ML estimates for known or invented materials.

| Compound | Symmetry | System | Functional | Remark | Result |
|---|---|---|---|---|---|
| Pd16CdSi15 | Cm | - | ML-DFT-PBEsol | - | bulk resistivity at room temperature 31.1 μΩ·cm |
| orthorhombic RaYAl3O7 | Cmm2 | - | ML-r²SCAN, quasi-harmonic to first order | - | αV/3 at room temperature (r2SCAN) 6.1 ppm/K |
| monoclinic Sr5Si2N6 | C2/m | strontium–silicon anti-site defect pair, charge: 0 | ML-DFT (r2SCAN) | - | formation energy of a close antisite pair 5.06 eV |
| triclinic C29H35NO6 | P1 | - | ML-r²SCAN+rVV10 | - | hole effective mass 16.4 m_e |
| Zn2PN3 | P63mc | neutral Zn vacancy, Zn-rich | ML-DFT (r2SCAN) | - | E_form 4.31 eV |
| melt-quenched amorphous As11Ge16Se53Te20 | - | - | ML-DFT (r2SCAN) | a learned potential made the glass | dielectric constant κ (static) 11.7 |
| hexagonal CaP4O11 | P6322 | Ca vacancy diffusion, ion charge: 2, path: the easiest | ML-r²SCAN on a learned potential's paths | - | migration barrier 2.12 eV |
| triclinic BaAg2SiTeS3 | P1 | - | ML-r²SCAN and r²SCAN+rVV10 | - | static k value 12.0 |